tetragonal HfTi3O8 [No. 121], point defect Al_Hf, in the growth that favours it most | ML-r2SCAN with HSE06 band edges (remark: further charges may be stable) | defect formation energy ΔHD,q (q = +1, EF = EV) 1.3 eV
F-43m ZnS(110) on Pm-3m CsPbCl3(100) | ML-r2SCAN+rVV10 with HSE06 band edges | conduction band offset (film relative to the substrate) 1.2 eV